Surrogate-model predictions

Calculations on magnesium replacing a silicon atom next to platinum in place of one silicon atom in 4H-SiC with ML-HSE06 yield a binding energy (positive if they attract) (Mg_Si(-2) + Pt_Si(0) → Mg_Si–Pt_Si(-2)) of 0.29 eV.